Values estimated by a neural network for known or invented materials (not calculations):

an amorphous SiO2–HfO2 dielectric stack incorporating a layer of Ce–Rb–O with cation fractions of 75% Ce and 25% Rb was studied in ML-r2SCAN (remark: a learned potential made the glass; this method failed a lab check; the HfO2 is largely crystalline), where its ΔVT equals -0.74 V. an amorphous SiO2–HfO2 dielectric stack incorporating a layer of La–Mo–O with cation fractions of 75% La and 25% Mo was studied in ML-r2SCAN (remark: a learned potential made the glass; this method failed a lab check; the HfO2 is largely crystalline), where its ΔVT equals -0.52 V. an amorphous SiO2–HfO2 dielectric stack incorporating a layer of Ga–Ti–O with cation fractions of 75% Ga and 25% Ti was studied in ML-r2SCAN (remark: a learned potential made the glass; this method failed a lab check; the HfO2 is largely crystalline), where its ΔVT equals 0.11 V. Within ML-r2SCAN, an amorphous SiO2–HfO2 dielectric stack incorporating a layer of Tl–Nd–O with cation fractions of 75% Tl and 25% Nd (remark: a learned potential made the glass; this method failed a lab check; the HfO2 is largely crystalline) is found to have a ΔVT of -1.03 V. Within ML-r2SCAN, a-SiO2/TiO_x/a-HfO2 (3.6×10¹⁴ Ti atoms/cm² in the interlayer) (remark: a learned potential made the glass; this method failed a lab check; the HfO2 is largely crystalline) is found to have a ΔVT of -0.09 V. Within ML-r2SCAN, amorphous SiO2/HfO2 with an oxide layer of 75% Ac and 25% Zr (remark: a learned potential made the glass; this method failed a lab check; the HfO2 is largely crystalline) is found to have a ΔVT of -0.51 V. Within ML-r2SCAN, an amorphous SiO2–HfO2 dielectric stack incorporating a layer of Rb–W–O with cation fractions of 75% Rb and 25% W (remark: a learned potential made the glass; this method failed a lab check; the HfO2 is largely crystalline) is found to have a ΔVT of -1.63 V. an amorphous SiO2–HfO2 dielectric stack incorporating a layer of Y–Ti–O with cation fractions of 75% Y and 25% Ti was studied in ML-r2SCAN (remark: a learned potential made the glass; this method failed a lab check; the HfO2 is largely crystalline), where its ΔVT equals -0.28 V. an amorphous SiO2–HfO2 dielectric stack incorporating a layer of Nd–Mo–O with cation fractions of 50% Nd and 50% Mo was studied in ML-r2SCAN (remark: a learned potential made the glass; this method failed a lab check; the HfO2 is largely crystalline), where its ΔVT equals -0.38 V. Within ML-r2SCAN, an amorphous SiO2–HfO2 dielectric stack incorporating a layer of Ag–Ge–O with cation fractions of 50% Ag and 50% Ge (remark: a learned potential made the glass; this method failed a lab check; the HfO2 is largely crystalline) is found to have a ΔVT of -0.71 V. an amorphous SiO2–HfO2 dielectric stack incorporating a layer of Tl–Zr–O with cation fractions of 75% Tl and 25% Zr was studied in ML-r2SCAN (remark: a learned potential made the glass; this method failed a lab check; the HfO2 is largely crystalline), where its ΔVT equals -0.98 V. Within ML-r2SCAN, an amorphous SiO2–HfO2 dielectric stack incorporating a layer of Pr–Mg–O with cation fractions of 50% Pr and 50% Mg (remark: a learned potential made the glass; this method failed a lab check; the HfO2 is largely crystalline) is found to have a ΔVT of -0.51 V. Within ML-r2SCAN, a-SiO2/MoO_x/a-HfO2 (10.9×10¹⁴ Mo atoms/cm² in the interlayer) (remark: a learned potential made the glass; this method failed a lab check; the HfO2 is largely crystalline) is found to have a ΔVT of -0.25 V. Within ML-r2SCAN, amorphous SiO2/HfO2 with an oxide layer of 50% Po and 50% Ti (remark: a learned potential made the glass; this method failed a lab check; the HfO2 is largely crystalline) is found to have a ΔVT of -0.74 V. amorphous SiO2/HfO2 with a mixed-oxide dipole layer (50% Ra, 50% W, 3.6×10¹⁴ cations/cm²) was studied in ML-r2SCAN (remark: a learned potential made the glass; this method failed a lab check; the HfO2 is largely crystalline), where its ΔVT equals -0.81 V. Within ML-r2SCAN, amorphous SiO2/HfO2 with an oxide layer of 50% Ra and 50% W (remark: a learned potential made the glass; this method failed a lab check; the HfO2 is largely crystalline) is found to have a ΔVT of -0.81 V. an amorphous SiO2–HfO2 dielectric stack incorporating a layer of Mg–Be–O with cation fractions of 75% Mg and 25% Be was studied in ML-r2SCAN (remark: a learned potential made the glass; this method failed a lab check; the HfO2 is largely crystalline), where its ΔVT equals -0.26 V. Within ML-r2SCAN, an amorphous SiO2–HfO2 dielectric stack incorporating a layer of Ce–V–O with cation fractions of 75% Ce and 25% V (remark: a learned potential made the glass; this method failed a lab check; the HfO2 is largely crystalline) is found to have a ΔVT of -0.47 V. amorphous SiO2/HfO2 with an oxide layer of 50% Nb and 50% Tl was studied in ML-r2SCAN (remark: a learned potential made the glass; this method failed a lab check; the HfO2 is largely crystalline), where its ΔVT equals -0.64 V. a-SiO2/PoO_x/a-HfO2 (3.6×10¹⁴ Po atoms/cm² in the interlayer) was studied in ML-r2SCAN (remark: a learned potential made the glass; this method failed a lab check; the HfO2 is largely crystalline), where its ΔVT equals -0.84 V. an amorphous SiO2–HfO2 dielectric stack incorporating a layer of Eu–Mg–O with cation fractions of 75% Eu and 25% Mg was studied in ML-r2SCAN (remark: a learned potential made the glass; this method failed a lab check; the HfO2 is largely crystalline), where its ΔVT equals -0.40 V. an amorphous SiO2–HfO2 dielectric stack incorporating a layer of Nd–Tm–O with cation fractions of 75% Nd and 25% Tm was studied in ML-r2SCAN (remark: a learned potential made the glass; this method failed a lab check; the HfO2 is largely crystalline), where its ΔVT equals -0.50 V. a-SiO2/MoO_x/a-HfO2 (3.6×10¹⁴ Mo atoms/cm² in the interlayer) was studied in ML-r2SCAN (remark: a learned potential made the glass; this method failed a lab check; the HfO2 is largely crystalline), where its ΔVT equals -0.25 V. Within ML-r2SCAN, an amorphous SiO2–HfO2 dielectric stack incorporating a layer of Sc–Mo–O with cation fractions of 50% Sc and 50% Mo (remark: a learned potential made the glass; this method failed a lab check; the HfO2 is largely crystalline) is found to have a ΔVT of -0.17 V. Within ML-r2SCAN, an amorphous SiO2–HfO2 dielectric stack incorporating a layer of Nd–La–O with cation fractions of 75% Nd and 25% La (remark: a learned potential made the glass; this method failed a lab check; the HfO2 is largely crystalline) is found to have a ΔVT of -0.60 V. amorphous SiO2/HfO2 with an oxide layer of 50% C and 50% La was studied in ML-r2SCAN (remark: a learned potential made the glass; this method failed a lab check; the HfO2 is largely crystalline), where its ΔVT equals -0.61 V. an amorphous SiO2–HfO2 dielectric stack incorporating a layer of Lu–Sm–O with cation fractions of 75% Lu and 25% Sm was studied in ML-r2SCAN (remark: a learned potential made the glass; this method failed a lab check; the HfO2 is largely crystalline), where its ΔVT equals -0.30 V. amorphous SiO2/HfO2 with a mixed-oxide dipole layer (50% Sc, 50% Ta, 10.9×10¹⁴ cations/cm²) was studied in ML-r2SCAN (remark: a learned potential made the glass; this method failed a lab check; the HfO2 is largely crystalline), where its ΔVT equals -0.09 V. an amorphous SiO2–HfO2 dielectric stack incorporating a layer of La–Lu–O with cation fractions of 50% La and 50% Lu was studied in ML-r2SCAN (remark: a learned potential made the glass; this method failed a lab check; the HfO2 is largely crystalline), where its ΔVT equals -0.45 V. an amorphous SiO2–HfO2 dielectric stack incorporating a layer of Sr–P–O with cation fractions of 75% Sr and 25% P was studied in ML-r2SCAN (remark: a learned potential made the glass; this method failed a lab check; the HfO2 is largely crystalline), where its ΔVT equals -0.94 V. Within ML-r2SCAN, amorphous SiO2/HfO2 with an oxide layer of Be, at 10.9×10¹⁴ cations/cm² (remark: a learned potential made the glass; this method failed a lab check; the HfO2 is largely crystalline) is found to have a ΔVT of 0.05 V. an amorphous SiO2–HfO2 dielectric stack incorporating a layer of Dy–Li–O with cation fractions of 75% Dy and 25% Li was studied in ML-r2SCAN (remark: a learned potential made the glass; this method failed a lab check; the HfO2 is largely crystalline), where its ΔVT equals -0.57 V.